Surrogate-model predictions

Q: What does ML-r2SCAN meta-GGA give for interstitial Nb (Nb_i) diffusion in 3C-CSi (charge state 0)?
A: The migration barrier is 1.71 eV.

Q: What does ML-r2SCAN meta-GGA give for interstitial Bi (Bi_i) diffusion in cuprite Cu2O (charge state +1)?
A: The migration barrier is 0.76 eV.

Task: estimate the ML-estimated r2SCAN meta-GGA result for Cu migration by the vacancy mechanism in Al2O3 (R-3c) (corundum, on Al's site, paired with a vacancy of Al, charge -5).
Answer: migration barrier 2.26 eV

Q: What does ML-r2SCAN meta-GGA give for Ag migration by the interstitial mechanism in C (Fd-3m) (diamond-cubic, charge +2)?
A: The migration barrier is 2.64 eV.